# Approximate values from a learned model for known or invented materials (not calculations)

| Crystal | Space group | System | Functional | Remark | Result |
|---|---|---|---|---|---|
| RbNaCuH6Ir | Cc, no. 9 | - | ML-r2SCAN, quasi-harmonic to first order | - | α_V/3 at 300 K (r2SCAN) 25.4 ppm/°C |
| Sr8PN2 (001) | C2/m, no. 12 | - | ML-DFT (r2SCAN) | - | surface energy γ 0.32 J/m2 |
| HfRh4 (130) | I4/m, no. 87 | - | ML-DFT (r2SCAN) | - | workfunction 4.41 eV |
| Hf2Ga4SiO12 | P-1, no. 2 | - | ML-r2SCAN, quasi-harmonic to first order | - | α_V/3 at 300 K (r2SCAN) 3.9 ppm/°C |
| Pb3SiO5 | P21 | interstitial H, in the growth that favours it most | ML-r2SCAN with HSE06 band edges | further charges may be stable | formation energy ΔE_f with the Fermi level at the center of the bandgap 0.59 eV |
| Zn | P63/mmc, no. 194 | dilute Hf solute | ML-DFT (r2SCAN) | - | solution energy E_sol (elemental solute reference) -0.12 eV |
| LaZn in contact with 4H-SiC(0001) | - | - | ML-r2SCAN with HSE06 band edges | this method failed a lab check | Φ_Bn 1.23 eV |
| CaMoO4 | P2/c, no. 13 | - | ML-DFT (r2SCAN) | - | effective mass of electrons 3.2 m₀ |
| V2Ga5 in contact with In2AsP(110) | - | - | ML-DFT (r2SCAN) | - | energy per unit interface area 1.04 J/m2 |
| Hf2TiN4 (100) | P4122, no. 91 | - | ML-r2SCAN+rVV10 | - | ionization potential (IP) 4.75 eV |
| amorphous W36H37Si27 at 2.080 g/cm³ | - | - | ML-r2SCAN+rVV10 | a learned potential made the glass | formation energy per atom 0.25 eV/atom |
| Mn4Ge | R-3m | (01-15) surface | ML-RPBE | - | H adsorption energy (RPBE) -0.56 eV |
| PtGe2 in contact with diamond(100) | - | - | ML-DFT (r2SCAN) | - | energy per unit interface area 4.11 J/m2 |
| Sn3Au14Sb | P3m1 | - | ML-DFT (r2SCAN) | - | Drude plasma frequency 4.58 eV |
| Bi2ZnO4 | P4/ncc, no. 130 | - | ML-r2SCANh | - | electronic dielectric constant 4.80 |
| a-Ge0.19Si0.25Se0.09S0.47 | - | - | an ML model of a learned potential | - | ρ_mass 2.43 g cm⁻³ |